Machine-learning estimates, not calculations

beta-Ga₂O₃, Mo-F pair (Mo_Ga–Fᵢ) by ML-HSE06 (remark: shallow levels aren't counted) -> transition level ε(+/0) measured from the VBM 2.43 eV